These calculated values have been blurred a little, so none is exact

formula	symmetry	case	method	(-/2-) double acceptor level above the valence band [eV]
monoclinic HfO2	P21/c	N on O's site next to a vacancy of O	approximate HSE	6.07